Surrogate-model predictions

| formula | theory | remark | work of separation [J/m²] |
|---|---|---|---|
| P6_3/mmc Ti3SiC2 (0001) on top of R-3 Ba2BiSbO6 (10-11) | ML-predicted r2SCAN+rVV10 | this method failed a lab check: work of separation | 3.8 |
| C2/m Pt3Si (11-1) on top of R-3m B13C2 (0001) | ML-predicted r2SCAN+rVV10 | - | 4.42 |
| Im-3m Ta (110) on top of P4mm PbTiO3 (210) | ML-predicted r2SCAN+rVV10 | this method failed a lab check: work of separation | 2.75 |
| Cmm2 V2MoO8(010) on P21/m ZrS3(001) | ML-predicted r2SCAN+rVV10 | - | 0.24 |